Machine-learning estimates for real and hypothetical materials (not first-principles results)

ML-r2SCAN meta-GGA predicts that RbTm2NbO6(20-1) surface [C2/m, No. 12] (remark: 4f levels left out) has an ionization potential of 4.65 eV.
ML-r2SCAN meta-GGA predicts that DyMoN3 [Ama2, No. 40] (remark: without LO-TO splitting) has a maximum zone-center phonon frequency (no LO-TO splitting) of 955 1/cm.
ML-r2SCAN meta-GGA predicts that amorphous Zr74S26 oxide (remark: a learned potential made the glass) has a static dielectric constant of 16.5.
ML-r2SCAN with HSE06's shift gives glassy Si23.7Zn8.5B4.8O63 (remark: a learned potential made the glass; this method failed a lab check) an estimated Tauc band gap of 5.12 eV.